# Approximate values from a learned model for possibly hypothetical materials

Crystal	Space group	Theory	Result
ScBi2Rb3S6	C2/m	ML-r2SCAN+rVV10	electron effective mass 0.65 electron masses
GdNa3Cl6	R3	ML-r2SCAN+rVV10	predicted band gap 4.25 eV